Predictions of a model fitted to DFT for possibly hypothetical materials (not simulated directly):

ML-r²SCAN run on NaCuI2 (P3m1), (01-11) surface finished: surface energy = 0.11 J/m2